Surrogate-model predictions

- Mo₂C(010)/Ti₅Se₄(100) junction: estimated r²SCAN+rVV10 work of separation 2.24 J/m²
- P42/n Nb3Si(110) on P63/mmc K3As(0001): estimated r²SCAN+rVV10 (remark: this method failed a lab check: work of separation) work of separation 1.04 J/m²
- LiPb(112̄0)/MgWO₄(110) junction: estimated r²SCAN+rVV10 (remark: this method failed a lab check: work of separation) work of separation 0.75 J/m²
- Ta₅N₆(0001)/TcP₃(100) junction: estimated r²SCAN+rVV10 (remark: this method failed a lab check: work of separation) work of separation 2.63 J/m²
- Rb₂SnCl₆(100)/AuI(001) junction: estimated r²SCAN+rVV10 work of separation 0.16 J/m²
- WTe₂(001)/LaCd(110) junction: estimated r²SCAN+rVV10 work of separation 1.09 J/m²
- P63/mmc Cr2AlC(0001) on P-6m2 NbN(10-10): estimated r²SCAN+rVV10 work of separation 4.01 J/m²
- P4/mmm Sr2Nb5O9(001) on I41/amd CaCrO4(101): estimated r²SCAN+rVV10 (remark: this method failed a lab check: work of separation) work of separation 1.64 J/m²
- Fm-3m HgF2(100) on Fm-3m LiBr(100): estimated r²SCAN+rVV10 work of separation 1.03 J/m²
- NbPd₃(112)/BaAg₂(011) junction: estimated r²SCAN+rVV10 work of separation 2.18 J/m²
- TaN(101̄0) [P6̄m2]/AlF₃(0001) junction: estimated r²SCAN+rVV10 (remark: this method failed a lab check: work of separation) work of separation 0.76 J/m²
- NbAs(001)/BaTe₂(112) junction: estimated r²SCAN+rVV10 (remark: this method failed a lab check: work of separation) work of separation 2.61 J/m²